Predictions of a model fitted to DFT for known or invented materials:

ML-r²SCAN run on In2Te3 [P6122], Te_In + In_Te antisite pair, charge: 0 finished: swap energy ΔE_swap for two nearby atoms = 2.17 eV
ML-r²SCAN run on CoSn [P63/mmc], Co_Sn + Sn_Co antisite pair, charge: 0 finished: swap energy ΔE_swap for two nearby atoms = 2.92 eV
ML-r²SCAN run on La2O2Se [I4/mmm], O_Se + Se_O antisite pair, charge: 0 finished: swap energy ΔE_swap for two nearby atoms = 5.30 eV
ML-r2SCAN+rVV10 run on Cu6P5Sr2 [I4/mmm], P_Sr + Sr_P antisite pair, charge: 0 finished: swap energy ΔE_swap for two nearby atoms = 4.23 eV
ML-r2SCAN+U run on STe2O5 [Pbcn], S and Te on each other's sites, charge: 0 finished: swap energy ΔE_swap for two nearby atoms = 1.39 eV
ML-r²SCAN run on Ba11Bi6H3 [I4/mcm], Ba_Bi + Bi_Ba antisite pair, charge: 0 finished: swap energy ΔE_swap for two nearby atoms = 4.12 eV
ML-r²SCAN run on AlGeLa [I41md], Al_Ge + Ge_Al antisite pair, charge: 0 finished: swap energy ΔE_swap for two nearby atoms = 0.58 eV
ML-r2SCAN+rVV10 run on NiSeTe [Cmce], Ni_Se + Se_Ni antisite pair, charge: 0 finished: swap energy ΔE_swap for two nearby atoms = 2.57 eV
ML-r²SCAN run on Al6ZnZr [P63/mcm], Al_Zn + Zn_Al antisite pair, charge: 0 finished: swap energy ΔE_swap for two nearby atoms = 0.22 eV
ML-r²SCAN run on PZr2 [Pnma], P_Zr + Zr_P antisite pair, charge: 0 finished: swap energy ΔE_swap for two nearby atoms = 4.31 eV
ML-r²SCAN run on V3Ru20B6 [Fm-3m], Ru and V on each other's sites, charge: 0 finished: swap energy ΔE_swap for two nearby atoms = 0.44 eV
ML-r²SCAN run on Co5Ta [P6322], Co_Ta + Ta_Co antisite pair, charge: 0 finished: swap energy ΔE_swap for two nearby atoms = 0.20 eV
ML-r2SCAN+rVV10 run on Ni2Sb2Sr [I4/mmm], Sb_Sr + Sr_Sb antisite pair, charge: 0 finished: swap energy ΔE_swap for two nearby atoms = 3.57 eV
ML-r²SCAN run on O4SnZn3 [P3m1], Sn_Zn + Zn_Sn antisite pair, charge: 0 finished: swap energy ΔE_swap for two nearby atoms = 0.45 eV
ML-r2SCAN+rVV10 run on CdMgSe2 [R3m], Cd_Mg + Mg_Cd antisite pair, charge: 0 finished: swap energy ΔE_swap for two nearby atoms = -0.03 eV
ML-r²SCAN run on Cu6Ni3Pd16Rh4V [C2/m], Pd–V antisite pair, charge: 0 finished: swap energy ΔE_swap for two nearby atoms = 0.02 eV
ML-r²SCAN run on GaPdZr2 [Amm2], Zr_Ga + Ga_Zr antisite pair, charge: 0 finished: swap energy ΔE_swap for two nearby atoms = 1.84 eV
ML-r²SCAN run on TmPt7 [Fm-3m], Tm and Pt on each other's sites, charge: 0 finished: swap energy ΔE_swap for two nearby atoms = 1.84 eV
ML-r2SCAN+rVV10 run on Se6O10Cs10F2 [P21/c], F and O on each other's sites, charge: 0 finished: swap energy ΔE_swap for two nearby atoms = 1.67 eV
ML-r²SCAN run on Gd2Hf2O5S2 [I4/mmm], S and Hf on each other's sites, charge: 0 finished: swap energy ΔE_swap for two nearby atoms = 9.67 eV
ML-r²SCAN run on As4MgSi2Zn [I-4], Mg_Zn + Zn_Mg antisite pair, charge: 0 finished: swap energy ΔE_swap for two nearby atoms = -0.02 eV
ML-r2SCAN+rVV10 run on Ho4PmSe4Te4Tm3 [Fmm2], Pm_Tm + Tm_Pm antisite pair, charge: 0 finished: swap energy ΔE_swap for two nearby atoms = -0.12 eV
ML-r2SCAN+rVV10 run on Ga2N3SbSn2 [I-42d], Ga_Sn + Sn_Ga antisite pair, charge: 0 finished: swap energy ΔE_swap for two nearby atoms = 0.49 eV
ML-r²SCAN run on Hf2RhAu3 [P4mm], Au and Hf on each other's sites, charge: 0 finished: swap energy ΔE_swap for two nearby atoms = 2.17 eV
ML-r²SCAN run on Ge3Li2Y2 [Cmcm], Li_Y + Y_Li antisite pair, charge: 0 finished: swap energy ΔE_swap for two nearby atoms = 1.69 eV
ML-r²SCAN run on AsBa2InPt6 [R-3m], Pt_Ba + Ba_Pt antisite pair, charge: 0 finished: swap energy ΔE_swap for two nearby atoms = 4.15 eV
ML-r²SCAN run on U6Ca7 [R-3m], Ca and U on each other's sites, charge: 0 finished: swap energy ΔE_swap for two nearby atoms = 0.47 eV
ML-r2SCAN+rVV10 run on CdTe2Zn [R3m], Cd_Zn + Zn_Cd antisite pair, charge: 0 finished: swap energy ΔE_swap for two nearby atoms = -0.07 eV
ML-r²SCAN run on AlInO3 [P63/mmc], Al_In + In_Al antisite pair, charge: 0 finished: swap energy ΔE_swap for two nearby atoms = 1.17 eV
ML-r²SCAN run on W4Si3 [P4/nmm], W and Si on each other's sites, charge: 0 finished: swap energy ΔE_swap for two nearby atoms = 2.73 eV
ML-r²SCAN run on Ag3SbO4 [C2/c], Ag and Sb on each other's sites, charge: 0 finished: swap energy ΔE_swap for two nearby atoms = 3.36 eV
ML-r²SCAN run on La4S10Sb2Zn [Pbcm], La_Sb + Sb_La antisite pair, charge: 0 finished: swap energy ΔE_swap for two nearby atoms = 0.55 eV